compound	symmetry	system	method	remark	result
tetragonal zinc tin selenide (Zn2SnSe4)	I-4	arsenic on the selenium site (AsSe)	ML-r2SCAN+rVV10 with HSE06 band edges	further charges may be stable	acceptor ionization energy (0/-) 0.93 eV
triclinic AlAs3HgSi5	P1	-	ML-r2SCAN+rVV10	-	hole effective mass mh* 0.46 m0
tetragonal C2HfO5	I-4m2	-	ML-r2SCAN+U	without LO-TO splitting	maximum zone-center phonon frequency (no LO-TO splitting) 1674 1/cm
tetragonal nickel cobalt oxide (NiCo6O12)	P4/n	-	ML-DFT-r2SCAN	without LO-TO splitting	maximum zone-center phonon frequency (no LO-TO splitting) 733 1/cm